Approximate values from a learned model for materials that may not exist (not first-principles results):

When Zn4MgLa3 (R-3m) is calculated with ML-r²SCAN, the bulk modulus K is 50 GPa.